Calculated results with some random noise added

1. CdTe, vacancy-assisted diffusion of substitutional nickel on cadmium sites, 2- charge state, unpaired electrons: 2: approximate r2SCAN meta-GGA three-dimensional migration energy 1.15 eV
2. wurtzite AlN (P63mc), O on N's site next to Si on Al's site: approximate HSE06 hybrid DFT binding energy of the complex ((O_{N}-Si_{Al})^{2+} formed from O_{N}^{+} + Si_{Al}^{+}, energy cost of separating the pair) -1.14 eV